ML-r2SCAN meta-GGA gives hexagonal rhenium osmium carbide (Re₂OsC) in P6₃mc, hexagonal a bulk modulus of 367 GPa.
ML-HSE06 hybrid DFT gives Sr on Cd's site in MgCd2ZnSe4 in I-4 (remark: further charges may be stable) a transition level above valence band (+1/0) of 0.01 eV.
ML-r2SCAN meta-GGA gives VNi2Ga on GaP(110) an interface energy of 0.67 J/m².
ML-HSE06 hybrid DFT gives the (100) surface of Ge3SeTe2 in P21/m (from the bulk band edges) an ionization potential of 4.40 eV.